Machine-learning estimates, not calculations

Calculations on the nitrogen-potassium pair (N_C–Kᵢ) in 3C-silicon carbide with ML-hybrid DFT (HSE06) yield a pair binding energy (positive = bound) for neutral defects of -0.16 eV.
Calculations on the cadmium-lithium pair (Cd_Hf–Liᵢ) in ferroelectric orthorhombic hafnium oxide with estimated hybrid DFT (HSE06) yield a pair binding energy (positive = bound) for Cd_Hf⁻¹ + Liᵢ⁺¹ ⇌ (Cd_Hf-Liᵢ)⁰ of 0.61 eV.
Calculations on the aluminum-manganese pair (Al_Si–Mn_Si) in silicon with surrogate hybrid DFT (HSE06) yield a pair binding energy (positive = bound) for Al_Si⁻¹ + Mn_Si⁰ ⇌ (Al_Si-Mn_Si)⁻¹ of 0.23 eV.
With ML-hybrid DFT (HSE06), we obtain for the hafnium-selenium pair (Hf_Si–Se_O) in alpha-quartz silica (No. 154) a pair binding energy (positive = bound) for Hf_Si⁻¹ + Se_O⁰ + e⁻ ⇌ (Hf_Si-Se_O)⁻² of 1.17 eV.
With ML-predicted hybrid DFT (HSE06), we obtain for Ge on Ga's site next to Mn on Ga's site in wurtzite GaN (P63mc) a pair binding energy (positive = bound) for Ge_Ga⁺¹ + Mn_Ga⁺¹ ⇌ (Ge_Ga-Mn_Ga)⁺² of -0.35 eV.
With ML-estimated hybrid DFT (HSE06), we obtain for the selenium-carbon pair (Se_O–Cᵢ) in α-alumina a pair binding energy (positive = bound) for p-type limit, E_F = E_v of -2.33 eV.
Calculations on the carbon-indium pair (C_Al–In_Al) in aluminum nitride with ML-hybrid DFT (HSE06) yield a pair binding energy (positive = bound) for p-type limit, E_F = E_v of 0.29 eV.
With estimated hybrid DFT (HSE06), we obtain for Cd on Ga's site next to Zr on Ga's site in beta-Ga2O3 (C2/m) a pair binding energy (positive = bound) for n-type limit, E_F = E_c of 0.54 eV.
Calculations on the magnesium-tantalum pair (Mg_B–Ta_B) in cubic boron nitride (No. 216) with estimated hybrid DFT (HSE06) yield a pair binding energy (positive = bound) for Mg_B⁻¹ + Ta_B⁺² ⇌ (Mg_B-Ta_B)⁺¹ of 1.65 eV.
Calculations on Hf on Zn's site next to Ta on Ga's site in InGaZnO4 (P2/m) (an ordered alloy) with ML-predicted hybrid DFT (HSE06) yield a pair binding energy (positive = bound) for n-type limit, E_F = E_c of -0.95 eV.